Surrogate-model predictions

| Compound | Theory | Work of separation per unit area [J m-2] |
|---|---|---|
| Mg$_2$PN$_3$(100) (Cmc2$_1$) covered by CaSnO$_3$(0001) (R$\bar{3}$) | ML-predicted r2SCAN+rVV10 | 1.34 |